EuO3 (Pm-3m) by ML-r2SCAN => interband ε2 (0.5 eV) 25.0
Pd1 Sr1 Zr3 (Pm-3m, no. 221) by ML-r2SCAN => Poisson ratio 0.299
Ge7 Ni1 O32 V8 (Fmm2, no. 42) by ML-r²SCAN+U shifted to the HSE06 gap => birefringence at long wavelengths 0.158
F3 Fr2 Rb1 (Immm, no. 71), (0 3 1) slab by ML-r2SCAN => filled surface states above valence top 0.175 eV
Ca1 O1 S1 Zn1 (P6_3mc, no. 186), sulfur-site germanium (Ge_S) by ML-r²SCAN, against HSE06's band edges => defect's deepest level, from the nearer band edge 1.88 eV
SmCuPt (P63/mmc) by ML-r2SCAN => resistivity times mean free path along worst axis 18.1 ×10⁻¹⁶ Ω m²
Al20 Sc1 V2 (I4/mmm, no. 139) by ML-r2SCAN => rms Fermi velocity 3.79 ×10⁵ m/s
a-Si0.75K0.15Ca0.1O0.891N0.523 by ML-r²SCAN+rVV10 (remark: a learned potential made the glass) => mean bond length 2.051 Å